Machine-learning estimates, not calculations

We ran ML-predicted HSE06 on one As atom in place of a host La atom and the H_i defect on neighbouring sites in hexagonal La2O3 (remark: shallow levels aren't counted) and found that its depth of the -1/-3 level below the CBM is 1.43 eV. We ran ML-HSE06 on a nearest-neighbor pair of a Sn_Cu substitution and a C_O substitution in cuprite Cu2O and found that its binding energy for E_F pinned at the conduction band's bottom is 1.15 eV.